RbCdScS3 in Cmcm, at 300 K / ML-r2SCAN+rVV10 / isotopically pure lattice thermal conductivity 1.78 W/(m K)
Ba$_3$Tc$_2$O$_8$ in R-3m / ML-HSE06 hybrid DFT / predicted band gap 2.37 eV
MgTaSb$_2$ in P6$_3$/mmc / ML-r2SCAN meta-GGA / bulk modulus 82 GPa
Sc$_{0.97}$La$_{0.03}$O$_{1.245}$N$_{0.17}$ glass / ML-r2SCAN meta-GGA (remark: a learned potential made the glass) / formation energy -3.19 eV/atom
Ga$_{0.0625}$In$_{0.9375}$As/InP heterojunction, (001) orientation, at the in-plane lattice constant of GaSb / ML-HSE06+SOC (remark: this method failed a lab check) / electron barrier from the first layer into the second 0.48 eV
Cu$_6$Zn$_2$Al in Cmmm / ML-DFT (PBEsol) / formation energy -0.12 eV per atom
Bi2Ti4S11 in C2/m, neutral Ti vacancy, Ti-rich / ML-r2SCAN meta-GGA / formation energy 6.07 eV
Si(111) contacted by PtSb, with Pt segregation / ML-r2SCAN meta-GGA / interface energy -0.36 J/m²
neodymium metaborate in C2/c / ML-HSE06 hybrid DFT / static dielectric constant 8.5
Cu3Au(111) on Mg-ended KMgF3(001) (cubic perovskite structure) / ML-r2SCAN+rVV10 with HSE06 band edges / electron barrier 4.85 eV
CoGe4 in I4/m / ML-r2SCAN, quasi-harmonic to first order / mean linear thermal expansion at 300 K by r2SCAN 14.4 10⁻⁶/K
Mg$_2$Pt$_3$O$_8$ in R-3m / ML-r2SCAN meta-GGA / static dielectric constant 9.7
InSb$_{0.0625}$As$_{0.9375}$/In$_{0.625}$Al$_{0.375}$As$_{0.5}$Sb$_{0.5}$ heterojunction, (001) orientation, at the in-plane lattice constant of InAs / ML-HSE06+SOC (remark: this method failed a lab check) / electron barrier from the first layer into the second 0.75 eV
Si$_{18}$F$_{16}$ in P-1, point defect $\mathrm{Al_{Si}}$ / an ML model of the study of a defect (r2SCAN+rVV10, against HSE06's band edges) (remark: further charges may be stable) / defect's formation energy in mid-gap, under the growth that favours it 1.68 eV
bilayer NbSeS / ML-r2SCAN+rVV10 (remark: this method failed a lab check) / work of separation 0.370 J/m²
Hf$_3$Fe$_8$Zn(11-20) surface in R3m / ML-r2SCAN meta-GGA / work function 4.06 eV